Machine-learned estimates follow: all values approximate what the named method would give, and none is a calculation or measurement. Some random noise has been added.

What does estimated HSE06 give for the pair binding energy (neutral charge states, negative if unbound) of the nearest-neighbour pair of the Ba_Mo substitutional defect and substitutional Ga on the Mo site in MoS2 (P63/mmc)? 0.9 eV.
Result for interstitial Ni and the Mn_i defect side by side in silicon (remark: all defects neutral), estimated HSE06 level, pairwise binding energy: 1.4 eV.
With the estimated r2SCAN functional, the solute segregation energy (energy with the dopant at its preferred interface site less that with it in the semiconductor) for the H interstitial at the junction of ScAs and Si(001) (remark: an idealized interface) works out to -1.3 eV.
According to estimated HSE06, the pair stabilization energy (energy saved by combining two neutral defects into a neutral complex) for Ge with interstitial Pt sitting right next to P on a host lattice site equals 0.6 eV.
We report the estimated r2SCAN dopant segregation energy (positive if the dopant prefers the semiconductor interior to every interface site) for an interstitial O atom at the Gd5Si3/Si(111) interface (remark: an idealized interface) as about -2.0 eV.
This section concerns the interface between Sb(0001) and Al2O3(100) (β-gallia structure) containing C at a coverage of 1.00 ML (remark: not checked against measurements), whose relaxed work of separation (impurity left on the energetically preferred surface) in estimated r2SCAN is 0.1 J/m2.
Estimated HSE06 predicts the incremental interstitial binding energy for the vacancy-dopant cluster S2V in silicon after capturing S at an interstitial site (remark: all defects neutral) to be about 4.19 eV.
Q: What is the estimated r2SCAN interface segregation energy (referenced to the dopant inside the semiconductor, negative if the best interface site attracts it) for Cl at an interstitial site at the interface between Ir2Si and Ge(001) (remark: an idealized interface)? A: -2.0 eV.
Modelling substitutional Sn on the Si site located at the Si(110)/NiGe boundary (remark: an idealized interface) with estimated r2SCAN, one finds that the dopant segregation energy (best interface site relative to the semiconductor interior, negative if the interface is preferred) is about -0.5 eV.
The value we adopt for the estimated HSE06 sequential binding energy (energy with which the preformed neutral cluster holds one further neutral interstitial) of one C atom in an interstitial position trapped by the Te4V complex in silicon is about 0.7 eV.
Within estimated HSE06, the defect-pair binding energy for the nearest-neighbour configuration of Sn substituting for Ge and P substituting for Ge in germanium (remark: all defects neutral) comes to 0.4 eV.
In the estimated HSE06 description of the nearest-neighbour pair of the Cr interstitial and Sb on the N sublattice in GaN (P63mc), the defect-pair binding energy (all species neutral, positive for attraction) is about 1.2 eV.
